According to an ML model of the study of adsorption in HSE06+D4 (starting from r2SCAN's structures), a (130)-oriented Ti4SiC2 surface (space group Cmcm) has an adsorption energy of N by HSE06+D4 of -2.3 eV. According to ML-RPBE, the (100) surface of LiYMg6 (space group P-43m) has an adsorption energy of CO by RPBE of -1.3 eV. According to ML-RPBE, a (0001)-oriented Ni65Te6S4 surface (space group R-3m) has an adsorption energy of OOH by RPBE of 4.5 eV. At the ML-RPBE level, a (010)-oriented Bi5Sb2O12 surface (space group C2/m) shows an adsorption energy of OOH by RPBE of 3.6 eV.